Surrogate-model predictions:

With ML-DFT-r2SCAN, we obtain for Ca₂SRe₂O₁₂ [#15] a shear modulus of 21.5 GPa. With an ML model of a dielectric-dependent hybrid+SOC, we obtain for LaAlO3/KTa0.75Nb0.25O3 on SrTiO3(001) (remark: this method failed a lab check) a valence band lineup (LaAlO₃ measured from KTa₀.₇₅Nb₀.₂₅O₃) of 0.16 eV. Calculations on DyGe3N2 [P-3m1] with ML-DFT-r2SCAN (remark: 4f levels left out) yield an estimated energy gap of 0.00 eV. Calculations on amorphous Nb₂₃.₅Zr₅.₉O₇₀.₆ with ML-r²SCAN+rVV10 (remark: a learned potential made the glass) yield a formation energy of -2.99 eV atom⁻¹.